Machine-learning estimates, not calculations

Calculations on P6/mmm ZrB2(11-20) on I41/amd Sn(101) with estimated r2SCAN+rVV10 yield an interfacial work of separation of 2.48 J/m2. Calculations on Fm$\bar{3}$m TiC(100) grown on P$\bar{4}$m2 InGaAs$_2$(112) [zincblende (110)] with estimated r2SCAN+rVV10 (remark: this method failed a lab check: work of separation) yield an interfacial work of separation of 0.79 J/m2. Calculations on P4/mcc NbTe4(100) on I-4 BAsO4(100) with estimated r2SCAN+rVV10 (remark: this method failed a lab check: work of separation) yield an interfacial work of separation of 0.3 J/m2. Calculations on P6$_3$/mmc Er(10$\bar{1}$0) grown on C2 Ni$_5$Ge$_3$(110) with estimated r2SCAN+rVV10 yield an interfacial work of separation of 3.66 J/m2. With estimated r2SCAN+rVV10, we obtain for Pm-3m ScRh3(100) on Fm-3m TiC(100) an interfacial work of separation of 3.49 J/m2. Calculations on Cmcm YGe(010) on Fm-3m PrN(100) with estimated r2SCAN+rVV10 (remark: this method failed a lab check: work of separation) yield an interfacial work of separation of 1.29 J/m2. Calculations on Fm-3m CoSi2(110) on Pa-3 MgSe2(110) with estimated r2SCAN+rVV10 (remark: this method failed a lab check: work of separation) yield an interfacial work of separation of 1.5 J/m2. With estimated r2SCAN+rVV10, we obtain for Pnma IrGe(011) grown on P4$_2$/mnm MgF$_2$(101) (remark: this method failed a lab check: work of separation) an interfacial work of separation of 0.44 J/m2.